Formula  Symmetry  Theory  Remark  Result
tetragonal HfMoO$_4$  I$\bar{4}$m2  ML-r²SCAN+U  -  formation enthalpy -2.85 eV/atom
single-layer SnSe contacted by Re(10$\bar{1}$0)  -  ML-r²SCAN+rVV10  -  work of separation without relaxation 3.33 J m-2
triclinic C$_9$H$_{12}$N$_2$O$_7$Se  P$\bar{1}$  ML-r²SCAN+rVV10  -  electron effective mass m* 6.0 mₑ
single-layer phosphorene contacted by Pt(111)  -  ML-r²SCAN+rVV10  -  work of separation without relaxation 2.96 J m-2
tetragonal As$_8$Ba$_3$In$_6$S$_6$Se$_{12}$  I422  ML-G0W0 with spin-orbit coupling  -  predicted VBM–CBM gap 1.91 eV
orthorhombic Mg$_2$SSe  Pna2$_1$  ML-r2SCAN  -  isotopically pure average lattice thermal conductivity at room temperature (r2SCAN, BTE) 12.0 W/mK
ZnTe/In0.875Ga0.125As on Al0.5625Ga0.4375Sb(001)  -  ML-HSE06 with spin–orbit coupling  this method failed a lab check  band offset VBM(ZnTe) − VBM(In$_{0.875}$Ga$_{0.125}$As) -0.14 eV
RuAl(110) on Ti2N(110) (anti-rutile structure)  -  ML-r²SCAN+rVV10  this method failed a lab check  work of separation W$_{sep}$ 3.69 J m-2
triclinic Ga$_3$O$_{12}$Rb$_3$Y$_4$  P1  ML-r²SCAN and r²SCAN+rVV10  -  electronic contribution to the dielectric constant 3.35
K$_2$AgAs(100) (F$\bar{4}$3m) covered by hexagonal NbSe$_2$(0001)  -  ML-r²SCAN+rVV10 with HSE06 band edges  this method failed a lab check  n-type SBH 1.18 eV
C6H4Cl2CuN2S  P21/m  ML-r²SCAN+rVV10  -  predicted VBM–CBM gap 1.18 eV
Ni3Sb on Ge(001)  -  ML-r²SCAN with HSE06 band edges  this method failed a lab check  n-type SBH 0.61 eV